Estimated by a model fitted to DFT

1. full-Heusler Co2MnGe(110) on top of cubic NiMnSb(110): estimated r2SCAN+rVV10 work of separation 3.64 J/m²
2. tetragonal BaTiO3(110) on top of orthorhombic LaFeO3(100): estimated r2SCAN+rVV10 work of separation 3.03 J/m²
3. P63/mcm Zr5Ge3(0001) on P-3m1 Ge2As2Te5(0001): estimated r2SCAN+rVV10 (remark: this method failed a lab check: work of separation) work of separation 2.53 J/m²
4. pyrochlore Bi2Ir2O7(100) on top of tetragonal CsAuCl3(001): estimated r2SCAN+rVV10 (remark: this method failed a lab check: work of separation) work of separation 0.44 J/m²
5. cubic NdSe(100) on top of cubic MgRh2O4(100): estimated r2SCAN+rVV10 (remark: this method failed a lab check: work of separation) work of separation 3.97 J/m²
6. CuAu-I-type MnPt(110) on top of hexagonal YSF(0001): estimated r2SCAN+rVV10 (remark: this method failed a lab check: work of separation) work of separation 1 J/m²
7. Im-3m Mo(110) on Cmc21 Cs2Se3(110): estimated r2SCAN+rVV10 (remark: this method failed a lab check: work of separation) work of separation 1.76 J/m²
8. tetragonal Zr5Te4(100) on top of monoclinic Ir4Si5(001): estimated r2SCAN+rVV10 work of separation 1.42 J/m²
9. tetragonal CoPt(101) on top of α-V3S(101): estimated r2SCAN+rVV10 work of separation 3.77 J/m²
10. monoclinic Ga2O3(100) on top of chalcopyrite AgGaTe2(103): estimated r2SCAN+rVV10 work of separation 0.36 J/m²
11. cubic La(110) on top of hexagonal LaZn5(0001): estimated r2SCAN+rVV10 work of separation 2.45 J/m²
12. Pm-3m LaSn3(111) on P6/mmm YCo5(0001): estimated r2SCAN+rVV10 work of separation 2.92 J/m²
13. P63/mmc K3Bi(0001) on I41/amd CaCrO4(110): estimated r2SCAN+rVV10 work of separation 0.73 J/m²
14. delafossite PtCoO2(0001) on top of TiAl3-type NbGa3(001): estimated r2SCAN+rVV10 work of separation 5.31 J/m²
15. ReO3-type ScF3(110) on top of rhombohedral AlF3(10-14): estimated r2SCAN+rVV10 work of separation 1.58 J/m²
16. Sb(0001) on WB(110) (α-MoB structure): estimated r2SCAN+rVV10 (remark: this method has passed no lab check, and failed one on pairs that react) work of separation 1.04 J/m²
17. CuAu-I-type MnPt(101) on top of TiO2(101) [P42/mnm]: estimated r2SCAN+rVV10 (remark: this method failed a lab check: work of separation) work of separation 1.78 J/m²
18. Pna21 MgSiN2(010) on Immm Li2PdO2(001): estimated r2SCAN+rVV10 work of separation 1.03 J/m²
19. cubic Co2MnSi(111) on top of hexagonal WN(10-10): estimated r2SCAN+rVV10 work of separation 3.21 J/m²
20. Li(110) on BaWO4(001) (scheelite structure): estimated r2SCAN+rVV10 (remark: this method failed a lab check: a work of adhesion's change between two substrates) work of separation 0.88 J/m²
21. Pmmn RuB2(100) on R-3 Te4O9(0001): estimated r2SCAN+rVV10 (remark: this method failed a lab check: work of separation) work of separation 1.57 J/m²
22. P21/m TiS3(001) on P-421m BaS3(001): estimated r2SCAN+rVV10 work of separation 0.19 J/m²
23. face-centered cubic Al(100) on top of tetragonal ZnCN2(100): estimated r2SCAN+rVV10 (remark: this method failed a lab check: work of separation) work of separation 0.52 J/m²
24. P6/mmm TaB2(10-11) on I4/mmm Th2N2Te(101): estimated r2SCAN+rVV10 (remark: this method failed a lab check: work of separation) work of separation 0.96 J/m²